Surrogate-model predictions

We ran surrogate hybrid DFT (HSE06) on Zr on Hf's site next to interstitial Hf in HfO2 (Pca21) and found that its association energy (E$_{F}$ at the CBM, positive if bound) is 0.16 eV.